Surrogate-model predictions

{"compound": "monoclinic ZrO2", "space_group": "P21/c", "system": "Ti occupying one Zr site adjacent to the Nb-on-Zr substitution", "method": "ML-HSE06", "pair binding energy at total charge 0 [eV]": 0.28}